Learned estimates of DFT results for real and hypothetical materials (not simulated directly):

We ran ML-DFT (r2SCAN) on a neutral vacancy on the Co sublattice (V_Co) in Co3Se4 (space group C2/m) (Co-rich chemical potentials) and found that its defect formation energy is 0.66 eV. When a neutral vacancy on the Th sublattice (V_Th) in ThSe (space group P4/nmm) (Th-rich chemical potentials) is calculated with ML-DFT (r2SCAN), the defect formation energy is 0.82 eV. When a neutral vacancy on the Li sublattice (V_Li) in WLi2Ru (space group Cmcm) (Li-rich chemical potentials) is calculated with ML-DFT (r2SCAN), the defect formation energy is 0.98 eV. We ran ML-DFT (r2SCAN) on a neutral vacancy on the Sn sublattice (V_Sn) in Sc8NiSn2 (space group C2/m) (Sn-rich chemical potentials) and found that its defect formation energy is 3.39 eV. When a neutral O vacancy in CaAc2Zr3TeO13 (space group P312) (O-rich) is calculated with ML-DFT (r2SCAN), the defect formation energy is 3.18 eV. We ran ML-DFT (r2SCAN) on a neutral vacancy on the N sublattice (V_N) in NaZr4N3 (space group P21) (N-rich chemical potentials) and found that its defect formation energy is 3.94 eV. When a neutral vacancy on the O sublattice (V_O) in Sc3AgPt2O15 (space group Cmcm) (O-rich chemical potentials) is calculated with ML-DFT (r2SCAN), the defect formation energy is 0.13 eV. When a neutral vacancy on the Ag sublattice (V_Ag) in AgZn2GaS4 (space group I-42m) (Ag-rich chemical potentials) is calculated with ML-r2SCAN+rVV10, the defect formation energy is 1.29 eV. When a neutral Ge vacancy in TbPd2Ge2 (space group I4/mmm) (Ge-rich) is calculated with ML-DFT (r2SCAN), the defect formation energy is 1.91 eV. We ran ML-r2SCAN+rVV10 on a neutral vacancy on the I sublattice (V_I) in Cu3Ag4Au3I16 (space group P21/c) (I-rich chemical potentials) and found that its defect formation energy is 1.10 eV. When a neutral vacancy on the O sublattice (V_O) in RuOs2O6 (space group Pnnm) (O-rich chemical potentials) is calculated with ML-DFT (r2SCAN), the defect formation energy is 3.99 eV. We ran ML-r2SCAN+rVV10 on a neutral vacancy on the Te sublattice (V_Te) in Ge3TeS2 (space group P3m1) (Te-rich chemical potentials) and found that its defect formation energy is 1.35 eV. When a neutral vacancy on the Se sublattice (V_Se) in KBSe2 (space group Cc) (Se-rich chemical potentials) is calculated with ML-DFT (r2SCAN), the defect formation energy is 2.86 eV. When a neutral Se vacancy in Al5P3Se3 (space group Pmm2) (Se-rich) is calculated with ML-DFT (r2SCAN), the defect formation energy is 2.74 eV. We ran ML-r2SCAN+rVV10 on a neutral Se vacancy in Zn4TeSe3 (space group P-43m) (Se-rich) and found that its defect formation energy is 3.88 eV. When a neutral Te vacancy in Ag2CaSnTe4 (space group I-42m) (Te-rich) is calculated with ML-r2SCAN+rVV10, the defect formation energy is 1.51 eV.